Output of a DFT surrogate for possibly hypothetical materials

[ML-r2SCAN meta-GGA] Mg₂Ga₁₂AgBi in P2₁/m: CIELAB lightness L* = 92.0
[ML-r2SCAN meta-GGA] MgCo₆CrOs₃ in P-6m2: density = 12.1 g/cm3
[ML-r2SCAN meta-GGA] VPt₂Ir₈ in Fmmm: reflectance at 650 nm = 75.9 %
[ML-r2SCAN shifted to the HSE06 gap] Sr2Ac(CO3)3F in P21/m: real part of the complex refractive index at 589 nm = 1.67